orthorhombic PbBi2S4(001) on a SiC(110) (F-43m) substrate; ML-r2SCAN+rVV10 (remark: this method failed a lab check); work of separation: 1.60 J/m²
cubic PbTe(100) on a tetragonal RbAlF4(001) substrate; ML-r2SCAN+rVV10 (remark: this method failed a lab check); work of separation: 0.17 J/m²